Machine-learning estimates, not calculations

ML-r2SCAN+rVV10 gives a bcc Cs(110)/CsCl-type HoHg(100) junction a work of separation (WoS) of 0.78 J/m^2.
ML-r2SCAN+rVV10 predicts that Au(001) in contact with MoN(0001) (remark: this method has passed no lab check, and failed one on pairs that react) has an interfacial cleavage energy of 1.92 J/m^2.
ML-r2SCAN+rVV10 gives a hexagonal AuSn(0001)/rhombohedral Sr<sub>2</sub>NBr(0001) junction (remark: this method failed a lab check: work of separation) a work of separation (WoS) of 0.44 J/m^2.
ML-r2SCAN+rVV10 predicts that Fm-3m CeO2(111) on P-3m1 MgAl2C2(0001) has a work of separation (WoS) of 1.61 J/m^2.
ML-r2SCAN+rVV10 gives P6/mmm VB2(10-12) on Fm-3m Ag(110) a work of separation (WoS) of 2.63 J/m^2.
ML-r2SCAN+rVV10 gives a cubic LaPb<sub>3</sub>(110)/orthorhombic BaB<sub>2</sub>Se<sub>6</sub>(001) junction (remark: this method failed a lab check: work of separation) a work of separation (WoS) of 0.8 J/m^2.
ML-r2SCAN+rVV10 gives a tetragonal Mo<sub>2</sub>B(101)/fcc Rh(111) junction a work of separation (WoS) of 5.17 J/m^2.
ML-r2SCAN+rVV10 gives I4/mcm Mo5Si3(100) on I4/mmm Na2HgO2(110) (remark: this method failed a lab check: work of separation) a work of separation (WoS) of 2.14 J/m^2.
ML-r2SCAN+rVV10 gives Fdd2 Ag2O3(010) on Fm-3m HfO2(111) a work of separation (WoS) of 1.5 J/m^2.
ML-r2SCAN+rVV10 predicts that I41/amd Mo2N(100) on Fd-3m ZrW2(110) has a work of separation (WoS) of 4.3 J/m^2.
ML-r2SCAN+rVV10 predicts that P41212 TeO2(101) on P42/mnm ZnSb2O6(100) has a work of separation (WoS) of 0.93 J/m^2.
ML-r2SCAN+rVV10 predicts that a fcc Ag(100)/fluorite-type PrH<sub>2</sub>(111) junction has a work of separation (WoS) of 1.38 J/m^2.